Surrogate-model predictions

formula & space group & case & method & remark & result \\
\hline
zircon-type hafnium(IV) silicate & - & $\mathrm{Ta_{Si}}$–$\mathrm{H_{i}}$ pair & ML-predicted HSE06 hybrid DFT & - & binding energy (positive if they attract) (Fermi level at mid-gap) -0.25 eV \\
wurtzite gallium mononitride & - & $\mathrm{Lu_{Ga}}$–$\mathrm{P_{N}}$ pair & ML-estimated HSE06 hybrid DFT & - & binding energy (positive if they attract) (between neutral defects) -0.41 eV \\
m-zirconium(IV) oxide & - & $\mathrm{Co_{i}}$–$\mathrm{Mn_{i}}$ pair & ML-HSE06 hybrid DFT & - & binding energy (positive if they attract) (Co_i(+1) + Mn_i(+2) → Co_i–Mn_i(+3)) -0.04 eV \\
TiO2 & I41/amd & Cu migration by the vacancy mechanism, anatase, on Ti's site, paired with a vacancy of Ti, charge -6 & ML-estimated HSE06 hybrid DFT & - & migration barrier 2.07 eV \\
θ-aluminum(III) oxide & C2/m & diffusion of O-site I via O vacancies, singly positive & ML-estimated HSE06 hybrid DFT & - & migration barrier 4.28 eV \\
4H-carborundum & - & $\mathrm{Ag_{Si}}$–$\mathrm{Sc_{Si}}$ pair & surrogate HSE06 hybrid DFT & - & binding energy (positive if they attract) (Ag_Si(-1) + Sc_Si(-1) → Ag_Si–Sc_Si(-2)) -0.23 eV \\
wurtzite beryllium monoxide & P6$_{3}$mc & Cu hopping between interstitial positions, singly negative & ML-estimated r2SCAN meta-GGA & - & migration barrier 0.72 eV \\
ZnSe & F-43m & Mo migration by the interstitial mechanism, zinc-blende, charge +1 & ML-predicted r2SCAN meta-GGA & - & migration barrier 0.91 eV \\
cubic diamond (carbon) & - & $\mathrm{In_{C}}$–$\mathrm{O_{i}}$ pair & surrogate HSE06 hybrid DFT & - & binding energy (positive if they attract) (In_C(-1) + O_i(0) → In_C–O_i(-1)) 0.85 eV \\
wurtzite aluminium nitride & P6$_{3}$mc & Hf hopping between interstitial positions, net charge +4 & surrogate r2SCAN meta-GGA & - & migration barrier 2 eV \\
zinc-blende ZnS & F$\bar{4}$3m & Se hopping between interstitial positions, doubly positive & ML-HSE06 hybrid DFT & - & migration barrier 1.09 eV \\
zinc-blende gallium monoarsenide & - & $\mathrm{Ag_{Ga}}$–$\mathrm{Ge_{Ga}}$ pair & ML-estimated HSE06 hybrid DFT & - & binding energy (positive if they attract) (Ag_Ga(-2) + Ge_Ga(+1) → Ag_Ga–Ge_Ga(-1)) 0.59 eV \\
α-quartz silicon(IV) oxide & P3$_{2}$21 & N hopping between interstitial positions, singly positive & ML-estimated HSE06 hybrid DFT & - & migration barrier 1.71 eV \\
hexagonal La2O3 & P-3m1 & Ag on La's site next to Si on La's site & ML-predicted HSE06 hybrid DFT & shallow levels aren't counted & transition level above valence band (0/-1) 1.21 eV \\
rock-salt magnesium monoxide & Fm$\bar{3}$m & diffusion of O-site Se via O vacancies, net charge 0 & estimated HSE06 hybrid DFT & - & migration barrier 4.91 eV \\
β-trisilicon tetranitride & - & $\mathrm{Al_{Si}}$–$\mathrm{Y_{Si}}$ pair & ML-predicted HSE06 hybrid DFT & - & binding energy (positive if they attract) (between neutral defects) 0.52 eV \\
tetragonal strontium titanium trioxide & I4/mcm & $\mathrm{Be_{Sr}}$–$\mathrm{Be_{i}}$ pair & surrogate HSE06 hybrid DFT & shallow levels aren't counted & transition level above valence band (+3/+2) 0.33 eV \\
InP & F-43m & Ti migration by the interstitial mechanism, zinc-blende, charge +1 & ML-predicted HSE06 hybrid DFT & - & migration barrier 1.36 eV \\
rhombohedral lanthanum aluminium oxide & R$\bar{3}$c & Sn hopping between interstitial positions, net charge +4 & estimated r2SCAN meta-GGA & - & migration barrier 2.06 eV \\
beta-gallium sesquioxide & C2/m & $\mathrm{Fe_{Ga}}$–$\mathrm{Te_{O}}$ pair & surrogate HSE06 hybrid DFT & shallow levels aren't counted & transition level above valence band (+2/+1) 1.61 eV \\
hafnium zirconate (HfZrO$_{4}$) & Pc & $\mathrm{Al_{Hf}}$–$\mathrm{P_{O}}$ pair, long-range-ordered alloy & ML-predicted HSE06 hybrid DFT & - & binding energy (positive if they attract) (Al_Hf(-1) + P_O(-1) → Al_Hf–P_O(-2)) 0.4 eV \\
diamond cubic elemental silicon & Fd$\bar{3}$m & $\mathrm{Ag_{Si}}$–$\mathrm{F_{i}}$ pair & ML-predicted HSE06 hybrid DFT & - & binding energy (positive if they attract) (Ag_Si(0) + F_i(-1) → Ag_Si–F_i(-1)) 1.09 eV \\
sinoite (disilicon dinitride oxide) & - & $\mathrm{Ca_{Si}}$–$\mathrm{N_{O}}$ pair & ML-estimated HSE06 hybrid DFT & shallow levels aren't counted & transition level above valence band (0/-1) 2.03 eV \\
diamond-cubic Ge & Fd-3m & Ga on Ge's site next to interstitial C & surrogate HSE06 hybrid DFT & - & binding energy (positive if they attract) (Ga_Ge(-1) + C_i(+1) → Ga_Ge–C_i(0)) 0.71 eV \\